Task: estimate the ML-DFT (PBEsol) result for orthorhombic Te6Ge5 (Ibam).
Answer: intrinsic resistivity at 300 K 82 μΩ·cm

Task: estimate the ML-r2SCAN meta-GGA result for orthorhombic In4Cr3Ti9O4 (P222_1).
Answer: intrinsic resistivity at 300 K 128 μΩ·cm

Q: What does ML-r2SCAN meta-GGA give for cubic RhNiCo (I4_132)?
A: The intrinsic resistivity at 300 K is 7 μΩ·cm.

Q: What does ML-r2SCAN meta-GGA give for tetragonal Ag5Pd4Sm (P4/mmm)?
A: The intrinsic resistivity at 300 K is 8 μΩ·cm.